ML-r2SCAN+rVV10 with HSE06 band edges gives a film of Ta (110) on ZnGa2O4 (001) an n-type barrier height of 0.31 eV.